Values estimated by a neural network for known or invented materials (not first-principles results).

When Li2Mg3Si2 in R3m is calculated with ML-r2SCANh (remark: without LO-TO splitting), the highest Γ-point phonon frequency is 390 cm⁻¹. We ran ML-r2SCAN on the (001) In2MgTe4 surface in P-42m and found that its γ_surf is 0.33 J/m².